| compound | symmetry | system | method | remark | result |
|---|---|---|---|---|---|
| C10H6Cl2N2Se2 | P-1 | - | ML-r²SCAN+rVV10 | - | conduction-band effective mass 3.3 m₀ |
| C9H15NOS | P-1 | - | ML-DFT-r2SCAN | - | rigidity modulus 4.76 GPa |
| La2O2Se(0001) (P-3m1)/MoSe2(0001) (P63/mmc) interface | - | - | ML-r²SCAN+rVV10 | this method failed a lab check | ideal work of separation (W_sep) 0.38 J/m2 |
| solid solution of hydrogen in silver at a temperature of 750 K | - | - | ML-DFT-r2SCAN | - | free energy of solute segregation to grain boundaries 0.01 eV |
| RbC4O3N2H4Br | P21/c | Au_{i} | an ML model of the study of a defect (r²SCAN, against HSE06's band edges) | further charges may be stable | ΔEf of the defect at midgap under optimal growth conditions for its formation 2.21 eV |
| AlCTi2 | P63/mmc | Al_Ti + Ti_Al antisite pair, charge: 0 | ML-DFT-r2SCAN | - | formation energy of a pair of neighbouring anti-site defects 3.13 eV |
| CaP2Rh | Cmcm | neutral Vac_{Ca}, at the Ca-rich extreme | ML-DFT-r2SCAN | - | E_f 3.92 eV |
| Hf3O12PbSr4 | C2/m | - | ML-DFT-r2SCAN | - | ΔEf -3.21 eV per atom |
| (110)-oriented FeY surface | Pm-3m | - | ML-RPBE | - | DFT-RPBE adsorption energy E_ads of N -1.81 eV |
| Ti61Zr39 glass (at.%) | - | - | ML-DFT-r2SCAN | a learned potential made the glass; the modulus is about 15% above a fully relaxed glass's | Young's modulus E 73 GPa |
| amorphous As16Se10S74 (at.%) | - | - | ML-r²SCAN+rVV10 | a learned potential made the glass | density (d) 2.62 g/cm³ |
| (001)-oriented BaCa2Ge2O7 surface | P-421m | from the bulk band edges | ML-DFT-r2SCAN | - | IP 3.87 eV |
| Ge4Rh6Sc | P-6m2 | - | ML-DFT-r2SCAN | - | bulk modulus K 202 GPa |
| Ge(110) (Fd-3m) covered by Cs2P3(001) (Fmmm), lattice match 2 | - | - | ML-r²SCAN+rVV10 with HSE06 band edges | - | valence band step from Ge to Cs2P3 -0.16 eV |
| BrCNO6Sr | Pm-3m | Vac_{C}, at the allowed chemical potentials that minimize its formation energy | ML-r²SCAN with HSE06 band edges | further charges may be stable | formation energy (EF = Eg/2) 3.50 eV |
| ScN(100) (Fm-3m)/AlP(110) (F-43m) interface | - | - | ML-r²SCAN+rVV10 | this method failed a lab check | ideal work of separation (W_sep) 0.88 J/m2 |
| C24H10Cl4N2 | C2/c | - | ML-r²SCAN+rVV10 | - | conduction-band effective mass 4.6 m₀ |
| (10-10)-oriented Pd6SeSn2 surface | P-62m | - | ML-RPBE | - | DFT-RPBE adsorption energy E_ads of H -0.25 eV |
| amorphous SiO2/HfO2 with an oxide layer of 75% Ce and 25% Zr | - | - | ML-DFT-r2SCAN | a learned potential made the glass; this method failed a lab check; the HfO2 is largely crystalline | ΔVth -0.440 V |
| GST147 | P-3m1 | - | ML-DFT-r2SCAN | - | rigidity modulus 18.7 GPa |
| La6Ni2Rh | P21/c | - | ML-DFT-r2SCAN | - | rigidity modulus 12.0 GPa |
| Pd8CuSi2 | C2/m | - | ML-DFT-r2SCAN | - | ħω_p 4.65 eV |
| Mg2Ti3 | I4/mmm | - | ML-DFT-r2SCAN | - | resistivity ρ at 300 K 53 micro-ohm cm |
| amorphous Ti41Hf35Se24 (at.%) | - | - | ML-r²SCAN+rVV10 | a learned potential made the glass | density (d) 8.77 g/cm³ |